Output of a DFT surrogate for possibly hypothetical materials

formula & space group & theory & electronic part of the relative permittivity (ε$_{el}$) \\
\hline
MnGe23O48 & C2 & ML-r2SCAN+U and HSE06 & 2.9 \\